Estimated by a model fitted to DFT

silicon disulfide (010) (Ibam)/bismuth telluride (0001) (R-3m) interface
functional: surrogate r2SCAN+rVV10
W_sep: 0.2 J/m²

Nb2Se(001) (C2/m)/titanium aluminide (101) (P4/mmm) interface
functional: surrogate r2SCAN+rVV10
W_sep: 1.86 J/m²

LiPd(10-10) (P-6m2)/Co2MnSi(110) (Fm-3m) interface
functional: surrogate r2SCAN+rVV10
W_sep: 3.77 J/m²

strontium telluride (100) (Fm-3m)/cesium tellurium bromide (100) (Fm-3m) interface
functional: surrogate r2SCAN+rVV10
W_sep: 0.18 J/m²

erbium(0001) (P63/mmc)/LaPd3(111) (Pm-3m) interface
functional: surrogate r2SCAN+rVV10
W_sep: 2.98 J/m²

osmium monosilicide (110) (P213)/bismuth tantalate (110) (Pnna) interface
functional: surrogate r2SCAN+rVV10
W_sep: 2.02 J/m²

potassium triselenide (010) (Cmc21)/calcium tungstate (001) (I41/a) interface
functional: surrogate r2SCAN+rVV10
W_sep: 0.5 J/m²

Pm-3m YAg(100) on Pna21 CdP2(100)
functional: surrogate r2SCAN+rVV10
remark: this method failed a lab check: work of separation
W_sep: 1.95 J/m²

Nb5Se4(110) (I4/m)/scandium nitride (100) (Fm-3m) interface
functional: surrogate r2SCAN+rVV10
remark: this method failed a lab check: work of separation
W_sep: 0.99 J/m²

Im-3m Mo(110) on P63mc KSnAs(10-10)
functional: surrogate r2SCAN+rVV10
remark: this method failed a lab check: work of separation
W_sep: 2.19 J/m²

beryllium(10-10) (P63/mmc)/ScAuSn(100) (F-43m) interface
functional: surrogate r2SCAN+rVV10
remark: this method failed a lab check: work of separation
W_sep: 2.2 J/m²

Pd7Se2(10-1) (P21/c)/strontium polonide (100) (Fm-3m) interface
functional: surrogate r2SCAN+rVV10
remark: this method failed a lab check: work of separation
W_sep: 1.21 J/m²

La2BiO2(103) (I4/mmm)/aluminum(110) (Fm-3m) interface
functional: surrogate r2SCAN+rVV10
W_sep: 1.27 J/m²

sodium(110) (Im-3m)/CoPt(100) (P4/mmm) interface
functional: surrogate r2SCAN+rVV10
W_sep: 2.15 J/m²

Zn(0001) on BaF2(111) (fluorite structure)
functional: surrogate r2SCAN+rVV10
remark: this method failed a lab check: a work of adhesion's change between two substrates
W_sep: 0.36 J/m²

LaZn5(10-10) (P6/mmm)/MgO2H2(0001) (P-3m1) interface
functional: surrogate r2SCAN+rVV10
remark: this method failed a lab check: work of separation
W_sep: 0.82 J/m²

Cu2SnTe3(010) (Imm2)/lanthanum monoselenide (100) (Fm-3m) interface
functional: surrogate r2SCAN+rVV10
W_sep: 0.96 J/m²

I-42m Cu2HgGeS4(103) on Fm-3m Na2Se(111)
functional: surrogate r2SCAN+rVV10
W_sep: 0.41 J/m²

HoTl(110) (Pm-3m)/Ti2AlC(0001) (P63/mmc) interface
functional: surrogate r2SCAN+rVV10
W_sep: 3.01 J/m²

ruthenium dioxide (110) (P42/mnm)/Ta3B2(100) (P4/mbm) interface
functional: surrogate r2SCAN+rVV10
W_sep: 4.99 J/m²

LaMg2(100) (Fd-3m)/dirhodium phosphide (100) (Fm-3m) interface
functional: surrogate r2SCAN+rVV10
W_sep: 3.91 J/m²

gallium phosphide (111)B (F-43m)/zirconium disulfide (0001) (P-3m1) interface
functional: surrogate r2SCAN+rVV10
W_sep: 0.53 J/m²

beryllium(0001) in contact with tantalum nitride (10−11) (ε-TaN type)
functional: surrogate r2SCAN+rVV10
remark: this method has passed no lab check, and failed one on pairs that react
W_sep: 3.15 J/m²

R-3m RbHoO2(10-14) on F-43m LiAlSi(110)
functional: surrogate r2SCAN+rVV10
W_sep: 0.71 J/m²

tellurium trioxide (0001) (R-3c)/boron arsenide (110) (F-43m) interface
functional: surrogate r2SCAN+rVV10
W_sep: 3.26 J/m²

P-3m1 Tm2O2S(0001) on F-43m SiC(100)
functional: surrogate r2SCAN+rVV10
W_sep: 2.35 J/m²

ScPt(110) (Pm-3m)/iron(110) (Im-3m) interface
functional: surrogate r2SCAN+rVV10
W_sep: 3.57 J/m²

Im-3m Ir3Ge7(110) on Fm-3m PbF2(110)
functional: surrogate r2SCAN+rVV10
remark: this method failed a lab check: work of separation
W_sep: 1.06 J/m²

HgIn(01-12) (R-3m)/niobium nitride (10-10) (P-6m2) interface
functional: surrogate r2SCAN+rVV10
W_sep: 1.08 J/m²

zirconia(101) (P42/nmc)/Ag2GeS3(100) (Cmc21) interface
functional: surrogate r2SCAN+rVV10
W_sep: 0.42 J/m²

Cmc21 Si2N2O(110) on P63mc AlN(11-20)
functional: surrogate r2SCAN+rVV10
W_sep: 3.38 J/m²

Mo2GaC(10-10) (P63/mmc)/LaRu2(110) (Fd-3m) interface
functional: surrogate r2SCAN+rVV10
W_sep: 3.14 J/m²